Approximate values from a learned model.

With ML-r²SCAN+rVV10, we obtain for NaTeOCl in P2₁/c, #14 (remark: without LO-TO splitting) a highest-frequency Γ mode without LO–TO splitting of 659 cm⁻¹.